{"formula": "CsNa₂Sb₃P₁₄", "sg": "#186", "xc": "ML-HSEsol", "remark": "without LO-TO splitting", "ω_max(Γ) [1/cm]": 480}
{"formula": "Mo2GaFe", "sg": "P63/mmc", "case": "neutral Mo vacancy, Mo-rich", "xc": "ML-r2SCAN", "E_form [eV]": 1.56}
{"formula": "monolayer BiOBr supported on ZrC (100)", "xc": "ML-r2SCAN+rVV10", "work of adhesion W_adh for rigid separation [J/m2]": 0.38}
{"formula": "YSbSe₄", "sg": "#1", "case": "Br_Se, defect formation energy minimized over growth conditions", "xc": "ML-r2SCAN+rVV10 with HSE06 band edges", "remark": "further charges may be stable", "formation energy ΔE_f with the Fermi level at the center of the bandgap [eV]": 0.61}